Machine-learning estimates, not calculations

{"compound": "hexagonal NiSb(0001)/trigonal CaMg2As2(10-11)", "method": "surrogate r2SCAN+rVV10", "remark": "this method failed a lab check: work of separation", "interface separation energy [J/m²]": 1.57}
{"compound": "TaN(10-11) (P-62m)/cubic Ir(110)", "method": "surrogate r2SCAN+rVV10", "interface separation energy [J/m²]": 4.28}
{"compound": "P63/mmc La(0001) on R-3m RbNdO2(0001)", "method": "surrogate r2SCAN+rVV10", "remark": "this method failed a lab check: work of separation", "interface separation energy [J/m²]": 0.35}
{"compound": "orthorhombic V6Si5(110)/hexagonal C(0001)", "method": "surrogate r2SCAN+rVV10", "interface separation energy [J/m²]": 0.33}